Hf₃Hg₂Pd₄PtPb₂ (Fm3̄m) / ML-r²SCAN / wavelength of the reflectance dip: 514 nm
Sc₂ZnGa₉ (P4/mmm) / ML-r²SCAN / wavelength of the reflectance dip: 579 nm
Y₆C₂PSe₃ (C2/m) / ML-r²SCAN / wavelength of the reflectance dip: 406 nm
Na₂Sr₄Ta₅Sn₂N₈O (Cmmm) / ML-r²SCAN / wavelength of the reflectance dip: 533 nm
Nb₁₂Al₃As (Pmmm) / ML-r²SCAN / wavelength of the reflectance dip: 481 nm
Al₃ZnFe₇Co₂ (P2₁/m) / ML-r²SCAN / wavelength of the reflectance dip: 458 nm
CaNiRu (Imma) / ML-r²SCAN / wavelength of the reflectance dip: 467 nm
Ru₂Mg₃Al₈ (Cmmm) / ML-r²SCAN / wavelength of the reflectance dip: 506 nm
Sr₂AgGeSi₂ (Fmmm) / ML-r²SCAN / wavelength of the reflectance dip: 579 nm
Ba₂AuIn₅ (Cmcm) / ML-r²SCAN / wavelength of the reflectance dip: 502 nm
TiWTaMn (I4̄m2) / ML-r²SCAN / wavelength of the reflectance dip: 504 nm
Sr2PdAl3 (P63/mmc) / ML-r²SCAN / wavelength of the reflectance dip: 591 nm